Machine-learning estimates, not calculations

4H-SiC in P63mc, first-neighbour pair formed by K at a site normally held by Si and P occupying one C site; surrogate HSE06 (remark: shallow levels aren't counted); -1/-2 ionization level above the VBM 1.84 eV
tungstenite (WS2) in P63/mmc, B on the W sublattice and Nb at a site normally held by W side by side; surrogate HSE06; equilibrium binding energy at the valence band's top 0.31 eV
bixbyite In2O3 in Ia-3, La on In's site next to Mg on In's site; surrogate HSE06; binding energy (positive if they attract) (La_In(0) + Mg_In(-1) → La_In–Mg_In(-1)) 0.09 eV
c-BAs, nearest-neighbour pair of the Sr_B substitutional defect and a single Cu atom replacing B; estimated HSE06; defect-pair binding energy for Cu_B(-1) + Sr_B(+1) → Cu_B–Sr_B(0) 0.87 eV